Machine-learning estimates, not calculations

surrogate HSE06 predicts that the La_Hf-In_Hf associate in monoclinic HfO₂ has an E_b ((In_Hf-La_Hf)⁰ from In_Hf⁰ + La_Hf⁰, positive if bound) of 1.25 eV.
ML-estimated HSE06 gives Ta migration by the vacancy mechanism in Al2O3 (C2/m) (θ-phase, on Al's site, paired with a vacancy of Al, charge -2) a migration barrier of 2.66 eV.
ML-predicted r2SCAN gives diffusion of C-site Zr via C vacancies in hexagonal SiC (P6₃mc, No. 186) (4H, q=-1) a migration barrier of 4.4 eV.
estimated HSE06 gives the Zn_Si-Sb_Si associate in Si an E_b (Fermi energy at the conduction band edge, positive if bound) of 1.2 eV.
ML-HSE06 gives the Liᵢ-Ca_Zr associate in monoclinic ZrO₂ (P2₁/c, No. 14) an E_b (Fermi level at the host's own trapped hole's level, positive if bound) of 0.32 eV.